# Approximate values from a learned model

At the ML-r2SCAN+rVV10 level, a-SiHfON (22 at.% Si, 14.7 at.% Hf, 43 at.% O and 20.3 at.% N) (remark: a learned potential made the glass) shows a material density of 5.50 g/cm³.
At the ML-r2SCAN+rVV10 level, HoTe(100)/Ru(10-11), coincidence cell 3 (remark: this method failed a lab check) shows a W_sep of 2.79 J/m².
At the ML-r²SCAN level, the Ni host with Hf solute at T = 650 K shows a grain boundary segregation free energy of -0.89 eV.
According to ML-r²SCAN, Ta3B4 on AlGaN2(0001) has an interfacial energy per unit area (γ_int) of 1.14 J/m².
At the ML-r2SCAN+rVV10 with HSE06 band edges level, Pt3Sn(111) on La2SiO5(−101) (X1 oxyorthosilicate structure) shows a φ_Bn of 3.47 eV.
According to ML-HSE, Mg2ScCo3NiO10 [Cc] has a high-frequency relative permittivity of 5.87.
At the ML-r2SCAN on a learned potential's paths level, P migration by the interstitial mechanism in ZrNi3P [I4/mmm] (path: the easiest) shows a migration energy of 1.37 eV.
At the ML-HSE06 + spin-orbit coupling level, the InGaAs (In content 25%)–InP heterointerface grown on GaSb(001) (remark: this method failed a lab check) shows a conduction band offset (InP relative to In0.25Ga0.75As) of 0.37 eV.
At the ML-r2SCAN+rVV10 level, Pmn21 Cu2MgSiSe4(010) on Fd-3m Bi2Ru2O7(111) (remark: this method failed a lab check) shows a W_sep of 0.86 J/m².
According to ML-r²SCAN, amorphous yttrium scandium silicon oxide (Sc/(Y+Sc+Si) = 0.38, Si/(Y+Sc+Si) = 0.21) (remark: a learned potential made the glass) has an estimated E_gap (incl. tail states) of 4.29 eV.
At the ML-r2SCAN+rVV10 with HSE06 band edges level, P6/mmm TaB2(0001) on Pnma Zr3N4(101) (remark: this method failed a lab check) shows a φ_Bn of 0.19 eV.
At the ML-r2SCAN+rVV10 level, Na2Mn2OSe2 [I4/mmm] shows an estimated band-gap energy of 1.52 eV.
According to ML-r²SCAN, LaNiCuGe2 [I-4m2] has an estimated band-gap energy of 0.00 eV.
At the ML-r2SCAN and r2SCAN+rVV10 level, Ag2CdGeTe2Se2 [C2] shows a total (electronic + ionic) dielectric constant of 13.4.
According to ML-r²SCAN, a (112)-oriented surface of SrC4O4 [I4/mcm] (from the bulk band edges) has an ionization energy of 5.91 eV.
According to ML-RPBE, a (011)-oriented surface of Co4GeP3 [Pm] has a RPBE adsorption energy of N of 0.81 eV.
According to ML-r²SCAN, Zn2B5O9I [Pnn2] has an electron effective mass of 0.64 m_0.
According to ML-GW (G0W0 from r2SCAN), Sm2OSe2 [P21/c] (remark: 4f levels left out) has an estimated band-gap energy of 3.50 eV.
At the ML-r2SCAN with HSE06 band edges level, the point defect Pb(Sc) in Y3ScO6 [Cmc21] (remark: further charges may be stable) shows a (-1/0) CTL above the VBM of 2.59 eV.
At the ML-r²SCAN level, a (100)-oriented surface of Pr3Nb3N8 [P21/c] (remark: 4f levels left out) shows an ionization energy of 4.72 eV.
At the ML-r2SCAN+U level, MgV4O8 [C2] shows a formation enthalpy of -2.52 eV/atom.
According to ML-r²SCAN, a (001)-oriented surface of LaRuPtSi2 [P4/nmm] has a work function of 2.41 eV.
According to ML-r²SCAN, CrPd2Ni [P4/mmm] has a bulk modulus B of 168 GPa.
According to ML-r²SCAN, Ca14Zn6Ga7MoIr14 [Pmmm] has a plasma energy ħω_p of 2.40 eV.